Estimated by a model fitted to DFT

- alpha-Al2O3 [R-3c], single N atom replacing O in the first coordination shell of Li at a site normally held by Al: ML-predicted HSE06 stabilization energy of the pair in Li_Al(-1) + N_O(+1) → Li_Al–N_O(0) 2.34 eV
- zinc-blende GaAs, Mo on Ga's site next to Si on Ga's site: estimated HSE06 binding energy (attraction positive) for Mo_Ga(0) + Si_Ga(+1) → Mo_Ga–Si_Ga(+1) 0.06 eV
- alpha-quartz SiO2 [P3221], Ge_Si-Sr_Si complex: estimated HSE06 (remark: shallow levels aren't counted) ε(+2/+1) − E_V 0.49 eV
- m-HfO2, nearest-neighbor pair of a Co_i interstitial and substitutional N on the O sublattice: surrogate HSE06 (remark: shallow levels aren't counted) thermodynamic charge transition level (+2/+1) from the valence band 1.96 eV
- diamond-cubic Ge [Fd-3m], Sn_Ge-Te_Ge complex: ML-HSE06 binding energy when E_F lies at the valence band's top 0.06 eV
- silicon, Cu occupying one Si site and the In_Si substitutional defect on neighbouring sites: estimated HSE06 (remark: shallow levels aren't counted) +1/0 thermodynamic level (from VBM) 0.01 eV
- NiSi2 [Fm-3m], Cu(Si) diffusing via V(Si), fluorite-type: estimated r2SCAN energy barrier for diffusion (excluding formation) 1.69 eV
- 4H-SiC, Zr atom at an interstitial site in charge state +2: surrogate r2SCAN long-range migration barrier 2.52 eV
- HfZrO4 [Pc], Be on Hf's site next to Mg on Hf's site, an ordered alloy: estimated HSE06 energy lowering upon pairing, Be_Hf(-2) + Mg_Hf(-2) → Be_Hf–Mg_Hf(-4) -0.34 eV
- rutile SnO2 [P42/mnm], Be on Sn's site next to interstitial Li: surrogate HSE06 (remark: shallow levels aren't counted) position of the 0/-1 level above the VBM 0.92 eV
- zinc-blende SiGe, interstitial Ni with O at an interstitial site as its nearest neighbour, an ordered alloy: estimated HSE06 (remark: shallow levels aren't counted) ε(+1/0) referenced to the valence band edge 0.05 eV
- hafnon (HfSiO4), Be on Hf's site next to N on O's site: estimated HSE06 neutral binding energy 3.23 eV
- wurtzite GaN, gallium vacancy beside yttrium in place of one gallium atom: ML-predicted HSE06 binding energy associated with Y_Ga(0) + v_Ga(-1) → Y_Ga–v_Ga(-1) 0.53 eV
- fluorite CaF2, Be_Ca-H_i pair: ML-estimated HSE06 (remark: shallow levels aren't counted) ε(+2/+1) − E_V 0.65 eV
- LiTaO3 [R3c], Mn interstitial, q = 0, rhombohedral: ML-r2SCAN kinetic barrier to long-range diffusion 0.84 eV
- cubic BN, C at a B site paired with a Sr_B substitution: estimated HSE06 stabilization energy of the pair in C_B(+1) + Sr_B(-1) → C_B–Sr_B(0) 1.36 eV
- beta-Si3N4 [P63/m], tin substituting for silicon paired with a titanium atom occupying a silicon site: ML-HSE06 reaction energy gain for Sn_Si(-2) + Ti_Si(-1) → Sn_Si–Ti_Si(-3) -0.58 eV
- monoclinic Ga2O3, substitutional Mo on the Ga sublattice paired with Na at a Ga site: ML-HSE06 (remark: shallow levels aren't counted) E(0/-1) − E_VBM 2.82 eV
- BAs [F-43m], Ta migration by the interstitial mechanism, zinc-blende, charge 0: ML-HSE06 rate-limiting migration barrier 2.74 eV
- AlAs [F-43m], interstitial palladium diffusion, zinc-blende, charge +2: ML-r2SCAN kinetic barrier to long-range diffusion 0.71 eV
- rock-salt MgO, Nb on Mg's site next to interstitial H: estimated HSE06 neutral binding energy 2.62 eV
- rhombohedral LaAlO3, Be atom occupying an Al site next to Nb at a La site: ML-predicted HSE06 (remark: shallow levels aren't counted) transition level for -1/-2 relative to the VBM 5.12 eV
- monoclinic ZrO2 [P21/c], Be on Zr's site next to C on O's site: estimated HSE06 (remark: shallow levels aren't counted) transition level below conduction band (+6/+4) 4.7 eV
- bixbyite In2O3, complex of chlorine replacing an oxygen atom and silicon substituting for oxygen: ML-HSE06 energy lowering upon pairing, Cl_O(+1) + Si_O(+4) → Cl_O–Si_O(+5) -0.87 eV
- rutile GeO2, nearest-neighbor pair of a F_i interstitial and a C interstitial: estimated HSE06 binding energy (positive if they attract) (C_i(+4) + F_i(-1) → C_i–F_i(+3)) 2.37 eV
- BeO, N(O) diffusing via V(O) in charge state +3, wurtzite: surrogate HSE06 long-range migration barrier 2.34 eV
- wurtzite AlN, first-neighbour pair formed by substitutional Mg on the Al site and Te at a site normally held by N: surrogate HSE06 (remark: shallow levels aren't counted) ε(+1/0) measured down from the conduction band edge 4.15 eV
- bixbyite Y2O3, Cl replacing an O atom paired with Li substituting for Y: estimated HSE06 binding energy (attraction positive) for Cl_O(0) + Li_Y(-2) → Cl_O–Li_Y(-2) 1.3 eV
- cubic diamond (C), interstitial Cu next to interstitial Fe: ML-estimated HSE06 (remark: shallow levels aren't counted) 0/-1 level, VBM-referenced 4.81 eV
- zinc-blende GaSb, Sb vacancy beside substitutional Ag on the Ga sublattice: ML-predicted HSE06 (remark: shallow levels aren't counted) +1/0 thermodynamic level (from VBM) 0.18 eV
- wurtzite ZnO, beryllium in place of one zinc atom paired with a Cu_i interstitial: ML-HSE06 (remark: shallow levels aren't counted) +2/+1 thermodynamic level (from VBM) 1.05 eV